Estimates, from a fitted model

For each compound: ML-estimated Debye temperature [K]; ML-estimated thermal conductivity [W/(m K)]
MnPdSb0.15As0.85 is 210 7.1
GdPtCd is 190 16.6
BaY2NiSe5 is 230 1.01
Sr0.9595Mg0.0505AgAs is 230 1.67
Ti2In21Mo9Au2 is 250 2.92
Ba7Si12Ru12 is 280 10.5
GaRhO3 is 510 9.9
Hf2CeNiRh2Al3 is 280 8.9
NiAl12Ta is 450 25.9
InSiPbSe is 160 6.0
ZrS2.85Si0.15 is 300 2.72
CdCu2GeS2Se2 is 260 1.70
Na2SrGe4 is 250 2.30
HfTiAu is 270 25.8
Lu2InPt2 is 200 22.5
Hf7B13 is 710 124
As2Co0.19Fe0.81 is 480 6.0
Ta2RhC is 320 19.4
Ca0.1Eu0.9Cd2Bi2 [P-3m1] is 140 1.28
Ba0.37Sr0.63Pb3 is 130 12.7
La2BCo9 is 300 12.0
MnPt0.3Pd0.7Si is 320 8.4
V1.7Ti0.3Al20.2 is 440 17.9
Sr2PbS3 is 250 1.20